Estimated by a model fitted to DFT

[ML-predicted DFT-HSE06] zinc-blende GaAs (F-43m), Na on Ga's site next to a vacancy of As (remark: shallow levels aren't counted): ε(+1/-1) − E_v = 0.47 eV